Machine-learned estimates follow: all values approximate what the named method would give, and none is a calculation or measurement. Some random noise has been added.

The estimated r²SCAN+rVV10 number for the relaxed separation work (lower of the values for leaving the impurity on the film or on the substrate) of V(110) bonded to NaF(001) (rock salt structure) with F at 0.10 monolayer coverage in between (remark: this method failed a lab check: a work of adhesion's change between two substrates) is 0.4 J/m^2.
Within estimated r2SCAN, the relaxed work of separation (cost per unit area of detaching the film, with the impurity on the more favourable face) for the W(110)/B-ended ScB2(11-21) (aluminium diboride structure) stack with F at a coverage of 2/3 ML between the layers (remark: not checked against measurements) comes to 0.4 J/m^2.
The estimated r2SCAN result for the relaxed work of separation (impurity left on the energetically preferred surface) of a layer of In(101) on a substrate of B-ended MgB2(0001) (aluminium diboride structure) with 4.1e14 atoms/cm² of F sandwiched between them (remark: not checked against measurements) is 1.4 J/m^2.
The estimated r2SCAN prediction for the relaxed work of separation (impurity left on the energetically preferred surface) of a layer of K(110) on a substrate of Ni2Si(100) (Co2Si structure) with N at an areal density of 3.9 nm^-2 sandwiched between them (remark: not checked against measurements) is 1.4 J/m^2.
In this work, the relaxed film-substrate work of separation for Cu(001) on Ta3N5(110) (pseudobrookite structure) with an amount of B equivalent to 0.82 ML where the two meet (remark: this method failed its lab check) at the estimated r²SCAN+rVV10 level is 1.92 J/m^2.
